A fitted model's guesses for known or invented materials

| Compound | Method | Remark | φ$_{Bn}$ [eV] |
|---|---|---|---|
| Hf$_5$Si$_3$(0001) contact to TlSe(100) | ML-r2SCAN+rVV10 with HSE06 band edges | this method failed a lab check | 0.2 |
| Ir$_3$Ge$_7$(110) contact to SiO$_2$(110) [I$\bar{4}$2d] | ML-r2SCAN+rVV10 with HSE06 band edges | this method failed a lab check | 3.6 |
| Ti(10$\bar{1}$0) contact to Bi$_2$Sn$_2$O$_7$(110) | ML-r2SCAN+rVV10 with HSE06 band edges | this method failed a lab check | 0.6 |
| K(100) contact to MoSe$_2$(0001) | ML-r2SCAN+rVV10 with HSE06 band edges | this method failed a lab check | 0.4 |
| YSb(100) contact to AlSb(110) | ML-r2SCAN+rVV10 with HSE06 band edges | this method failed a lab check | 1.0 |
| Pd(111) contact to ThS$_2$(001), lattice match 2 | ML-r2SCAN+rVV10 with HSE06 band edges | this method failed a lab check | 0.5 |
| P63/m Ti3Se4(10-10) on Pm-3m SrTiO3(100) | ML-r2SCAN+rVV10 with HSE06 band edges | this method failed a lab check | 0.1 |
| P4/mmm PdHg(101) on F-43m GaSb(110), fit 2 | ML-r2SCAN+rVV10 with HSE06 band edges | this method failed a lab check | 0.5 |
| P6/mmm ZrB2(10-11) on R-3m RbTbSe2(0001) | ML-r2SCAN+rVV10 with HSE06 band edges | this method failed a lab check; 4f levels left out | 2.5 |
| Au(111) contact to Sc$_2$Te$_3$(001) | ML-r2SCAN+rVV10 with HSE06 band edges | this method failed a lab check | 0.2 |
| MoN(10$\bar{1}$0) contact to CaTiO$_3$(010), lattice match 4 | ML-r2SCAN+rVV10 with HSE06 band edges | this method failed a lab check | 0.4 |
| Nb$_2$C(201) contact to Cu$_2$GeS$_3$(010) | ML-r2SCAN+rVV10 with HSE06 band edges | this method failed a lab check | 0.4 |
| Au(111) contact to In$_2$Si$_2$O$_7$(110) | ML-r2SCAN+rVV10 with HSE06 band edges | this method failed a lab check | 1.5 |
| LaMg$_2$(111) contact to Al$_4$CO$_4$(010), lattice match 2 | ML-r2SCAN+rVV10 with HSE06 band edges | this method failed a lab check | 1.2 |
| I4/mcm Ta2Si(101) on I41/amd HfSiO4(100) | ML-r2SCAN+rVV10 with HSE06 band edges | this method failed a lab check | 2.3 |
| Pd$_3$S(001) contact to B$_6$P(01$\bar{1}$2) | ML-r2SCAN+rVV10 with HSE06 band edges | this method failed a lab check | 1.6 |
| Au(111) contact to K$_2$O(110), lattice match 2 | ML-r2SCAN+rVV10 with HSE06 band edges | this method failed a lab check | 2.1 |
| TiN(100) contact to Mg$_2$SiO$_4$(100) | ML-r2SCAN+rVV10 with HSE06 band edges | this method failed a lab check | 2.2 |
| ScGe$_2$(010) contact to ZnSnAs$_2$(100) | ML-r2SCAN+rVV10 with HSE06 band edges | this method failed a lab check | 0.2 |
| P6/mmm LaGa2(0001) on R-3m B6As(10-11) | ML-r2SCAN+rVV10 with HSE06 band edges | this method failed a lab check | 1.3 |
| Bi$_3$Se$_4$(0001) contact to Bi$_2$O$_2$Se(101) | ML-r2SCAN+rVV10 with HSE06 band edges | this method failed a lab check | 0.4 |
| P63/mmc RhTe(10-10) on R-3m NaYS2(10-14) | ML-r2SCAN+rVV10 with HSE06 band edges | this method failed a lab check | 1.9 |
| P213 RhSi(100) on I-42d ZnSnAs2(100) | ML-r2SCAN+rVV10 with HSE06 band edges | this method failed a lab check | 0.3 |
| P4/nmm ZrSiS(001) on F-43m AlSb(110) | ML-r2SCAN+rVV10 with HSE06 band edges | this method failed a lab check | 1.1 |
| MnIr(112) contact to Cu$_3$TaS$_4$(110) | ML-r2SCAN+rVV10 with HSE06 band edges | this method failed a lab check | 1.4 |
| Mg(0001) contact to BP(110), lattice match 2 | ML-r2SCAN+rVV10 with HSE06 band edges | this method failed a lab check | 1.3 |
| MoN(11$\bar{2}$0) contact to HfSe$_2$(0001) | ML-r2SCAN+rVV10 with HSE06 band edges | this method failed a lab check | 0.2 |
| VN(100) contact to hexagonal Si$_3$N$_4$(10$\bar{1}$0) | ML-r2SCAN+rVV10 with HSE06 band edges | this method failed a lab check | 3.8 |
| HfTe$_2$(0001) contact to ZnTe(100) | ML-r2SCAN+rVV10 with HSE06 band edges | this method failed a lab check | 2.1 |
| LiPd(0001) contact to BaMgF$_4$(010) | ML-r2SCAN+rVV10 with HSE06 band edges | this method failed a lab check | 1.8 |
| PtGe(011) contact to AlInAs$_2$(001) [zincblende (100)] | ML-r2SCAN+rVV10 with HSE06 band edges | this method failed a lab check | 0.7 |
| Mo(100) contact to KMgF$_3$(100) | ML-r2SCAN+rVV10 with HSE06 band edges | this method failed a lab check | 3.0 |